Neural-network predictions for possibly hypothetical materials:

When La3Cu4As4O2 (I4/mmm) is calculated with ML-DFT-r2SCAN, the min(E_non-FM) − E_FM is -2 meV per magnetic atom. We ran ML-r2SCAN+rVV10 with HSE06 band edges on a trigonal ZrTe2(0001) contact on triclinic Ca2V2O7(100) (remark: this method failed a lab check) and found that its hole Schottky barrier is 3.14 eV.